Pr4MgIr in F-43m, neutral iridium monovacancy, iridium-rich environment | ML-r2SCAN | ΔEf: 2.60 eV
K2Y3InO6 in C2/m, neutral oxygen monovacancy, oxygen-rich environment | ML-r2SCAN | ΔEf: 6.22 eV
Y2MgS4 in Pnma, neutral yttrium monovacancy, yttrium-rich environment | ML-r2SCAN+rVV10 | ΔEf: 10.10 eV
IrPt2 in P-3m1, neutral platinum monovacancy, platinum-rich environment | ML-r2SCAN | ΔEf: 0.98 eV
Ga9P8Sb in P1, neutral Sb vacancy, Sb-rich | ML-r2SCAN | ΔEf: 2.88 eV
Y20ScPd3Ru24 in Fm-3m, neutral scandium monovacancy, scandium-rich environment | ML-r2SCAN | ΔEf: 3.95 eV
Cs6FrSiAs7S15 in P1, neutral arsenic monovacancy, arsenic-rich environment | ML-r2SCAN+rVV10 | ΔEf: 1.00 eV
ZrLa2 in I4/mmm, neutral Zr vacancy, Zr-rich | ML-r2SCAN | ΔEf: 1.32 eV
SrAgSn3 in I4mm, neutral Sr vacancy, Sr-rich | ML-r2SCAN | ΔEf: 2.40 eV
Zr4Ni3Cu in Pmm2, neutral nickel monovacancy, nickel-rich environment | ML-r2SCAN | ΔEf: 1.78 eV
Ti5Al4 in P41212, neutral aluminum monovacancy, aluminum-rich environment | ML-r2SCAN | ΔEf: 2.56 eV
CuThP2 in I4/mcm, neutral phosphorus monovacancy, phosphorus-rich environment | ML-r2SCAN | ΔEf: 1.41 eV
Hf2NbTl4RhO10 in P-1, neutral O vacancy, O-rich | ML-HSE06 | ΔEf: 3.79 eV
FeGa(PO4)2 in C2, neutral oxygen monovacancy, oxygen-rich environment | ML-r2SCAN+U | ΔEf: 4.10 eV
Nb2CrBe2 in P4/mnc, neutral Be vacancy, Be-rich | ML-r2SCAN | ΔEf: 2.44 eV
V3MnC2 in Pc, neutral Mn vacancy, Mn-rich | ML-r2SCAN | ΔEf: 1.93 eV